Machine-learning estimates, not calculations

## niobium(110) in contact with pseudobrookite-structured tantalum(V) nitride (011)
estimated r2SCAN+rVV10 results
remark: this method failed its lab check
ideal work of separation (W<sub>sep</sub>): 2.8 J m⁻²

## Ti<sub>5</sub>Se<sub>4</sub>(100)/hexagonal silicon nitride (10-10) stack
estimated r2SCAN+rVV10 results
remark: this method failed a lab check: work of separation
separation work: 1 J m⁻²